Learned estimates of DFT results for known or invented materials

Sc2Ni2Bi (C2/c) by ML-r2SCAN → states at Fermi level 0.62 per eV per atom
Ta2LuN4 (I4/mmm) by ML-r²SCAN+rVV10 → states at Fermi level 0.189 per eV per atom